Neural-network predictions for possibly hypothetical materials (not simulated directly):

crystal; symmetry; theory; remark; result
Cr9Mn3Se8S8; P212121, no. 19; ML-r2SCAN meta-GGA; -; lowest principal unscreened plasma frequency 0.5 eV
C49-type TiSi2 (010) covered by Pd (111); -; ML-r²SCAN+rVV10; this method failed a lab check; interfacial work of adhesion (bounded above by 2γ of the metal) 3.7 J/m²
FeB-type TiB (001) grown on cubic LaPt2 (100); -; ML-r²SCAN+rVV10; -; work function of the film minus that of the substrate -0.1 eV
Ag2ZnLa3; P4/mmm, no. 123; ML-r2SCAN meta-GGA; -; figure of merit ρ_0λ 15 ×10⁻¹⁶ Ω m²